formula & space group & case & functional & result \\
\hline
bromine in nickel at 750 K & - & - & ML-DFT (r2SCAN) & free energy of segregation to grain boundaries -1.24 eV \\
VTe6Pd2Au & Pmma & (011) surface & ML-RPBE & adsorption energy of O by RPBE 0.89 eV \\